A fitted model's guesses for real and hypothetical materials (not calculations):

SrInMoF$_{6}$ [P-31c, #163]; ML-r2SCAN+U; predicted electronic band gap E$_{g}$ with SOC included 3.4 eV
Ca$_{7}$Ge$_{2}$As$_{2}$N$_{8}$ [R-3, #148]; ML-r2SCAN+rVV10; stiffness matrix element C$_{33}$ 164 GPa
CaAg$_{2}$GeS$_{4}$ [I222, #23], Ca-on-Ag antisite defect; ML-HSE06 (remark: further charges may be stable); (0/1+) charge transition level below the CBM 0.2 eV
C$_{20}$H$_{30}$Cl$_{2}$NiN$_{8}$O$_{4}$ [P-1, #2]; ML-r2SCAN+rVV10 shifted to the HSE06 gap; 589 nm refractive index 1.7